HfNi₂Ga on top of GaN(0001) was studied in ML-r2SCAN with HSE06 band edges (remark: this method failed a lab check), where its barrier height ΦBn equals 0.59 eV. BeCu on O-terminated diamond(110) was studied in ML-r2SCAN with HSE06 band edges (remark: this method failed a lab check), where its barrier height ΦBn equals 3.22 eV. Ta2C on InAlP2(001) was studied in ML-r2SCAN with HSE06 band edges (remark: this method failed a lab check), where its barrier height ΦBn equals 0.94 eV. Within ML-r2SCAN with HSE06 band edges, Zr2Si on 3C-SiC(001) (remark: this method failed a lab check) is found to have a barrier height ΦBn of 0.46 eV. Within ML-r2SCAN with HSE06 band edges, Zr₃Ir on top of diamond(110) (remark: this method failed a lab check) is found to have a barrier height ΦBn of 4.31 eV. Re on top of N-terminated diamond(100) was studied in ML-r2SCAN with HSE06 band edges (remark: this method failed a lab check), where its barrier height ΦBn equals 3.24 eV. Within ML-r2SCAN with HSE06 band edges, NiGe on top of AlN(101̄0) (remark: this method failed a lab check) is found to have a barrier height ΦBn of 2.77 eV. Within ML-r2SCAN with HSE06 band edges, Ti₃SiC₂ on top of AlGaN₂(0001̄) (remark: this method failed a lab check) is found to have a barrier height ΦBn of 1.30 eV. PdBi₂ on top of BAs(001) was studied in ML-r2SCAN with HSE06 band edges (remark: this method failed a lab check), where its barrier height ΦBn equals 1.38 eV. Pt₂Si on top of Ge(111) was studied in ML-r2SCAN with HSE06 band edges (remark: this method failed a lab check), where its barrier height ΦBn equals 0.70 eV. Nb₃Sn on top of ZnO(101̄0) was studied in ML-r2SCAN with HSE06 band edges (remark: this method failed a lab check), where its barrier height ΦBn equals -0.10 eV. Within ML-r2SCAN with HSE06 band edges, TiNi on top of BAs(001) (remark: this method failed a lab check) is found to have a barrier height ΦBn of 1.07 eV. Ni₃Si on top of CdS(0001̄) was studied in ML-r2SCAN with HSE06 band edges (remark: this method failed a lab check), where its barrier height ΦBn equals 0.37 eV. V₂AlC on top of Ge(110) was studied in ML-r2SCAN with HSE06 band edges (remark: this method failed a lab check), where its barrier height ΦBn equals 0.44 eV. LaNi₃ on top of Si(110) was studied in ML-r2SCAN with HSE06 band edges (remark: this method failed a lab check), where its barrier height ΦBn equals 0.47 eV. Within ML-r2SCAN with HSE06 band edges, Nb₅Si₃ on top of CdSe(0001̄) (remark: this method failed a lab check) is found to have a barrier height ΦBn of 0.10 eV. Within ML-r2SCAN with HSE06 band edges, ZrGa₂ on top of 6H-SiC(0001) (remark: this method failed a lab check) is found to have a barrier height ΦBn of 0.92 eV. TaNi₂ on top of Ga₂AsP(110) was studied in ML-r2SCAN with HSE06 band edges (remark: this method failed a lab check), where its barrier height ΦBn equals 1.00 eV. Within ML-r2SCAN with HSE06 band edges, AuZn on top of ZnO(101̄0) (remark: this method failed a lab check) is found to have a barrier height ΦBn of 0.05 eV. Within ML-r2SCAN with HSE06 band edges, Pd₃Sn on top of ZnO(0001̄) (remark: this method failed a lab check) is found to have a barrier height ΦBn of 0.44 eV. RhGa on top of Si(100), with segregated Mg was studied in ML-r2SCAN with HSE06 band edges (remark: this method failed a lab check), where its barrier height ΦBn equals 0.59 eV. Within ML-r2SCAN with HSE06 band edges, Pt₃Sn on top of Si(100) (remark: this method failed a lab check) is found to have a barrier height ΦBn of 0.65 eV. Within ML-r2SCAN with HSE06 band edges, VRh₃ on top of β-Ga₂O₃(2̄01) (remark: this method failed a lab check) is found to have a barrier height ΦBn of 0.31 eV. Lu₅Si₃ on top of GaN(0001̄) was studied in ML-r2SCAN with HSE06 band edges (remark: this method failed a lab check), where its barrier height ΦBn equals 0.39 eV. Within ML-r2SCAN with HSE06 band edges, Zr2Cu on AlN(0001) (remark: this method failed a lab check) is found to have a barrier height ΦBn of 2.87 eV. TaB on Si(111), with segregated Ba was studied in ML-r2SCAN with HSE06 band edges (remark: this method failed a lab check), where its barrier height ΦBn equals 0.37 eV. WNi₄ on top of 6H-SiC(0001) was studied in ML-r2SCAN with HSE06 band edges (remark: this method failed a lab check), where its barrier height ΦBn equals 1.29 eV. CuGa₂ on top of Ge(110) was studied in ML-r2SCAN with HSE06 band edges (remark: this method failed a lab check), where its barrier height ΦBn equals 0.67 eV. LaGe on top of AlGaN₂(0001) was studied in ML-r2SCAN with HSE06 band edges (remark: this method failed a lab check), where its barrier height ΦBn equals 0.85 eV. Ca₅Au₃ on top of O-terminated diamond(100) was studied in ML-r2SCAN with HSE06 band edges (remark: this method failed a lab check), where its barrier height ΦBn equals 3.99 eV. ErSi on top of ZnO(101̄0) was studied in ML-r2SCAN with HSE06 band edges (remark: this method failed a lab check; 4f levels left out), where its barrier height ΦBn equals -0.31 eV. LaSn₃ on top of InAs(100) was studied in ML-r2SCAN with HSE06 band edges (remark: this method failed a lab check), where its barrier height ΦBn equals -0.71 eV.